Machine-learning estimates, not calculations

## rhombohedral lithium tantalate, Sb hopping between interstitial positions, charge state +3
ML-estimated r²SCAN results
migration barrier: 2.02 eV

## 4H-silicon carbide, migration of the Ta_Si–Va_Si pair, charge state +2
ML-r²SCAN results
migration barrier: 5.36 eV

## HfO2 (hafnia) (Pca21, no. 29), Te–O complex (Te_O–O_i)
estimated HSE results
complex binding energy (energy cost of separating the pair) for (Te_O-O_i)⁻² formed from Te_O⁰ + O_i⁻²: 0.77 eV

## wurtzite gallium nitride (P63mc, no. 186), Y–N complex (Y_Ga–N_i)
estimated HSE results
complex binding energy (energy cost of separating the pair) for (Y_Ga-N_i)⁻¹ formed from Y_Ga⁰ + N_i⁻¹: 0.52 eV

## ZrO2 (P21/c), Mn migration by the interstitial mechanism, monoclinic, charge 0
ML-r²SCAN results
migration barrier: 2.55 eV

## beta-silicon nitride, Be–C complex (Be_Si–C_N)
ML-predicted HSE results
remark: shallow levels aren't counted
trap level Et − Ev (+1/0): 1.2 eV

## CuAu-type InGaAs2, Li–Zr complex (Li_In–Zr_In), ordered arrangement of the alloy atoms
surrogate HSE results
complex binding energy (energy cost of separating the pair) for (Li_In-Zr_In)⁻¹ formed from Li_In⁻² + Zr_In⁺¹: 0.57 eV

## InGaZnO4 (IGZO) (P2/m, no. 10), P–vacancy complex (P_Ga–Va_Zn), ordered arrangement of the alloy atoms
ML-estimated HSE results
complex binding energy (energy cost of separating the pair) for (P_Ga-Va_Zn)⁰ formed from P_Ga⁺² + Va_Zn⁻²: 1.7 eV

## ZnSe (F-43m), P migration by the interstitial mechanism, zinc-blende, charge +5
estimated HSE results
migration barrier: 2.37 eV

## hexagonal boron nitride, Li–P complex (Li_B–P_B)
estimated HSE results
complex binding energy (energy cost of separating the pair) for (Li_B-P_B)⁻² formed from Li_B⁻² + P_B⁰: 1.08 eV

## bixbyite scandia, B hopping between interstitial positions, charge state +1
surrogate r²SCAN results
migration barrier: 1.74 eV

## 2H-molybdenum disulphide (P63/mmc, no. 194), Sn–vacancy complex (Sn_Mo–Va_S)
surrogate HSE results
remark: shallow levels aren't counted
trap level Et − Ev (-1/-2): 0.77 eV

## zincblende aluminum arsenide (F-43m, no. 216), Si–Cl complex (Si_Al–Cl_i)
ML-HSE results
remark: shallow levels aren't counted
trap level Et − Ev (+2/0): 0.8 eV

## ZB gallium arsenide, Y–C complex (Y_Ga–C_i)
surrogate HSE results
complex binding energy (energy cost of separating the pair) for (Y_Ga-C_i)⁺² formed from Y_Ga⁰ + C_i⁺²: 0.4 eV

## bixbyite indium(III) oxide (Ia-3, no. 206), S–Ti complex (S_O–Ti_In)
estimated HSE results
complex binding energy (energy cost of separating the pair) for (S_O-Ti_In)⁺³ formed from S_O⁺² + Ti_In⁺¹: -0.32 eV

## rutile germania (P42/mnm, no. 136), Be–F complex (Be_Ge–F_i)
surrogate HSE results
complex binding energy (energy cost of separating the pair) for (Be_Ge-F_i)⁰ formed from Be_Ge⁰ + F_i⁰: 1.66 eV

## rutile tin dioxide (P42/mnm, no. 136), F–P complex (F_O–P_O)
ML-predicted HSE results
complex binding energy (energy cost of separating the pair) for (F_O-P_O)⁰ formed from F_O⁺¹ + P_O⁻¹: 0.85 eV

## HfZrO4 (HZO) (Pc, no. 7), Sc–Si complex (Sc_Zr–Si_Hf), ordered arrangement of the alloy atoms
estimated HSE results
remark: shallow levels aren't counted
trap depth Ec − Et (-2/-3): 0.42 eV

## rocksalt titanium carbide, migration of the Pt_Ti–Va_Ti pair
ML-predicted r²SCAN results
migration barrier: 5.1 eV

## tetragonal tin monoxide, W hopping between interstitial positions, charge state +4
ML-estimated r²SCAN results
migration barrier: 1.29 eV

## Ga2O3 (C2/m), vanadium migration by the interstitial mechanism, β-phase, charge +1
estimated r²SCAN results
migration barrier: 0.72 eV

## wurtzite ZnO (P63mc), Ga on Zn's site next to Mg on Zn's site
estimated HSE results
complex binding energy (energy cost of separating the pair) for (Ga_Zn-Mg_Zn)⁺¹ formed from Ga_Zn⁺¹ + Mg_Zn⁰: -0.02 eV

## 2H-aluminum nitride, Mg–Ni complex (Mg_Al–Ni_Al)
surrogate HSE results
remark: shallow levels aren't counted
trap level Et − Ev (+1/0): 0.19 eV

## Cu2O (Pn-3m), N migration by the interstitial mechanism, cuprite, charge -1
ML-estimated r²SCAN results
migration barrier: 1.24 eV

## rutile titanium dioxide, migration of the F_O–Va_O pair, charge state +3
ML-estimated HSE results
migration barrier: 1.13 eV

## MgO (Fm-3m), Re on Mg's site next to Sn on Mg's site
ML-estimated HSE results
complex binding energy (energy cost of separating the pair) for (Re_Mg-Sn_Mg)⁺⁴ formed from Re_Mg⁺² + Sn_Mg⁺²: -1.63 eV

## garnet YAG, Ru hopping between interstitial positions, charge state +2
surrogate r²SCAN results
migration barrier: 1.45 eV

## rhombohedral yttrium oxyfluoride, migration of the La_Y–Va_Y pair, charge state -3
surrogate r²SCAN results
migration barrier: 3.16 eV

## α-quartz silica (P3221, no. 154), As–P complex (As_O–P_Si)
ML-HSE results
remark: shallow levels aren't counted
trap level Et − Ev (+2/+1): 1.38 eV

## zincblende SiGe (F-43m, no. 216), Co–F complex (Co_i–F_i), ordered arrangement of the alloy atoms
ML-predicted HSE results
complex binding energy (energy cost of separating the pair) for (Co_i-F_i)⁺² formed from Co_i⁺¹ + F_i⁺¹: -0.01 eV

## Al2O3 (C2/m), Se migration by the vacancy mechanism, θ-phase, on O's site, paired with a vacancy of O, charge -2
estimated r²SCAN results
migration barrier: 4.6 eV

## cubic diamond (carbon), La–Ti complex (La_C–Ti_C)
ML-predicted HSE results
remark: shallow levels aren't counted
trap level Et − Ev (+3/+2): 0.19 eV